ML estimates for real and hypothetical materials (not calculations):

We ran ML-hybrid DFT (HSE06) on OsBe₈Zn₇S₁₆ in P1, triclinic and found that its high-frequency dielectric constant is 5.48. We ran ML-DFT (r2SCAN) on Sr3Tm2BiAuO10 in Cc and found that its clamped-ion permittivity ε∞ computed with the r2SCAN functional is 4.54. When In₂Pd₂O₇ pyrochlore is calculated with ML-DFT (r2SCAN), the high-frequency dielectric constant is 8.01. We ran ML-hybrid DFT (HSE06) on C₂H₂S₄Zr in P2₁2₁2₁, orthorhombic and found that its high-frequency dielectric constant is 4.52. When Ga₂ZnSiP₄ in I-42m, tetragonal is calculated with ML-DFT (r2SCAN), the clamped-ion permittivity ε∞ computed with the r2SCAN functional is 9.3. When CsDyO2 in R-3m is calculated with ML-r2SCAN and r2SCAN+rVV10, the high-frequency dielectric constant is 3.84. When CuSiO₃ in R-3, rhombohedral is calculated with ML-HSE06, on the structure from r2SCAN+U, the high-frequency dielectric constant is 2.66. When SrMg₂BN₃ in C2, monoclinic is calculated with ML-hybrid DFT (HSE06), the high-frequency dielectric constant is 4.13. We ran ML-r2SCAN and r2SCAN+rVV10 on PdSeS₃ in C2/m, monoclinic and found that its high-frequency dielectric constant is 9.5. When BiCoLuGdO₆ in P-1, triclinic is calculated with ML-hybrid DFT (HSE06), the high-frequency dielectric constant is 5.29. We ran ML-DFT (r2SCAN) on HfSn₅Sr₄O₁₆ in Cm, monoclinic and found that its clamped-ion permittivity ε∞ computed with the r2SCAN functional is 3.66. We ran ML-DFT (r2SCAN) on NaRbO in R-3m, rhombohedral and found that its clamped-ion permittivity ε∞ computed with the r2SCAN functional is 3.11.